Compound	Method	Remark	Energy of formation [eV per atom]
amorphous Ti37Zr33K30 oxide	ML-r2SCAN+rVV10	a learned potential made the glass	-3.27
amorphous Co69H31 at 2.110 g/cm³	ML-r2SCAN+rVV10	a learned potential made the glass	0.23
glassy (ZrO2)0.452(HfO2)0.43(La2O3)0.075(SiO2)0.043	ML-r2SCAN+rVV10	a learned potential made the glass	-3.70
glassy Si11As21Sb29Se39 (at.%)	ML-r2SCAN+rVV10	a learned potential made the glass	-0.12